All values below are estimates from a machine-learned model of what the named method would give, not calculations or measurements. Some random noise has been added.

The ML-predicted r2SCAN meta-GGA minimum segregation energy (interface minus semiconductor interior, at the most favourable site) for cobalt disilicide on germanium(110) with the Be-on-Ge substitution at the interface (remark: an idealized interface) is -1.4 eV.
For Sn on a host lattice site at the silicon(100) face beneath a layer of cadmium (hcp) (remark: an idealized interface), the interface segregation energy expected from ML-predicted r2SCAN meta-GGA is -1.3 eV.
The ML-predicted r2SCAN meta-GGA prediction for the bulk-to-interface transfer energy (dopant energy at the best interface site minus that in the semiconductor) of Be on a host lattice site sitting between the diplatinum silicide film and the silicon(111) surface (remark: an idealized interface) is -0.7 eV.
Checked the ML-predicted r2SCAN meta-GGA interfacial segregation energy (energy at the preferred interface site, taking the semiconductor interior as zero) for B on a host lattice site placed at the gallium-on-germanium(100) interface (remark: an idealized interface) and got -0.24 eV.
With the ML-predicted r2SCAN meta-GGA functional, the solute segregation energy (energy with the dopant at its preferred interface site less that with it in the semiconductor) for interstitial Co at the plane of contact between trimolybdenum phosphide and silicon(111) (remark: an idealized interface) works out to about -1.9 eV.
System: a single Li interstitial placed at the silver-on-germanium(100) interface (remark: an idealized interface); functional: ML-predicted r2SCAN meta-GGA; interfacial dopant segregation energy: -0.9 eV.
For one Fe atom in an interstitial position placed at the lutetium-on-silicon(110) interface (remark: an idealized interface), the segregation energy (final minus initial energy as the dopant leaves the semiconductor interior for the best interface site) expected from ML-predicted r2SCAN meta-GGA is -3.55 eV.
With the ML-predicted r2SCAN meta-GGA functional, the bulk-to-interface segregation energy for C occupying one Si site at the interface that silicon(110) forms with iridium monosilicide (remark: an idealized interface) works out to 0.06 eV.
Turning to an interface between TiGa3 and silicon(100) containing substitutional C on the Si site (remark: an idealized interface), the ML-predicted r2SCAN meta-GGA segregation energy amounts to -0.5 eV.
The bulk-to-interface transfer energy (dopant energy at the best interface site minus that in the semiconductor) obtained with ML-predicted r2SCAN meta-GGA for one O atom in an interstitial position sitting between the zirconium digermanide film and the SiGe(110) surface (remark: an idealized interface) is -1.02 eV.
System: an interface between a-Nb0.9Ti0.1O2.45 and SiGe(100) containing In occupying one Si site (remark: an idealized interface; a learned potential made the glass); functional: ML-predicted r2SCAN meta-GGA; best-site segregation energy: 0.3 eV.
In the ML-predicted r2SCAN meta-GGA description of Ag at an interstitial site in the interfacial region of ytterbium (fcc)/germanium(111) (remark: an idealized interface), the bulk-to-interface segregation energy is -2.27 eV.
